Machine-learning estimates, not calculations

Fm-3m Co2MnSi(110) on I4/mmm Bi2O2Se(112)
functional: estimated r2SCAN+rVV10
remark: this method failed a lab check: work of separation
ideal work of separation (W$_{sep}$): 1.4 J m-2

CoAl (110) coating on baddeleyite-type ZrO$_2$ (001)
functional: estimated r2SCAN+rVV10
remark: this method failed a lab check: a work of adhesion's change between two substrates
separation work: 1.6 J m-2